Machine-learning estimates for real and hypothetical materials (not first-principles results)

[ML-DFT-r2SCAN] MgCr3S4 (magnesium chromium sulfide) [Pmn2_1]: maximum magnetic moment on an individual atom = 3.43 μ_B
[ML-r²SCAN+rVV10] MgHg2ZnSe4 (magnesium mercury zinc selenide) [I-42m], (102) surface: predicted Eg(surface) = 0.66 eV
[ML-DFT-r2SCAN] Ba3ZrTi2O9 (barium zirconium titanium oxide) [C2/m]: electron effective mass along c = 0.70 m0
[ML-r²SCAN+rVV10 and r²SCAN] La3Au3Sb4 (lanthanum gold antimonide) [I-43d]: polaron effective mass mp* (holes) = 1.18 m0
[ML-r²SCAN+rVV10 shifted to the HSE06 gap] C12H20N2OSi [P2_1]: Vd = 29.6
[ML-r²SCAN+SOC] Ba3HfGe2O9 [P-3m1]: magnitude of the conduction-band spin splitting = 0.0 meV
[ML-DFT-r2SCAN] Ca9Be3Cd5SiO19 [Cm]: cell volume per atom = 13.0 A^3/atom
[ML-DFT-r2SCAN] Y7LuGe4Pt36 [Pm]: worst-axis ρ0λ = 33.8 ×10⁻¹⁶ Ω m²
[ML-DFT-r2SCAN] intermetallic Hf6CrZn2 [P-62m]: electrical resistivity times electron MFP = 19.6 ×10⁻¹⁶ Ω m²
[ML-DFT-r2SCAN] ZnAl2Te3S [P1]: total IR intensity = 2272 km/mol
[ML-DFT-r2SCAN] Y3Mg2Ga2Ag4Ge4 [P4/mmm]: interband contribution to ε2 at 1.5 eV = 23.0
[ML-r²SCAN+rVV10] RaSnSb4Cl24 [P1]: predicted Eg (direct) = 1.86 eV